crystal; space group; case; theory; result
BaAl₄ZnSn₃Pd; P3m1; -; ML-r2SCAN; reflectance at a wavelength of 550 nm 59.1 %
strontium bismuth iron oxide (SrBiFeO₄); P2₁/m; T/K = 300; ML-r²SCAN+U; 100 × κ_C/(κ_P + κ_C) 13.4
barium bismuth oxide (Ba₄Bi₂O); I4mm; -; ML-r²SCAN+rVV10; predicted E_g^dir (with SOC) 0.36 eV
PdCu2Te; I4/mmm; -; ML-r2SCAN; DOS(E_F) 0.319 per eV per atom
YIr₂In₃ intermetallic; Cmcm; -; ML-r2SCAN; D(E_F) with spin-orbit interaction 0.413 per eV per atom
O₂NiPd₃; P4/mmm; -; ML-r2SCAN; fractional change in magnetic moment per fractional change in volume 0.57
Ti₅AuIn₂ intermetallic; I4/mmm; -; ML-r2SCAN; L* 77.1
Al₇Sn₈BAs₈S₈; P3m1; T/K = 300; ML-r²SCAN+rVV10; ρc_v 1.46 MJ/(m³ K)